Within ML-r2SCAN, crystalline V₃ScC₄ in contact with amorphous ZrO₂, interfacial oxygen 7 nm⁻² (remark: a learned potential made the glass; this method failed a lab check) is found to have an effective work function of 3.85 eV.
Within ML-r2SCAN, Pb₃Rh in contact with amorphous ZrO₂, interfacial oxygen 7 nm⁻² (remark: a learned potential made the glass; this method failed a lab check) is found to have an effective work function of 4.84 eV.
Au₃Bi in contact with amorphous HfO₂ was studied in ML-r2SCAN (remark: a learned potential made the glass; this method failed a lab check), where its effective work function equals 4.39 eV.
HfW on amorphous Al2O3 was studied in ML-r2SCAN (remark: a learned potential made the glass; this method failed a lab check), where its effective work function equals 3.70 eV.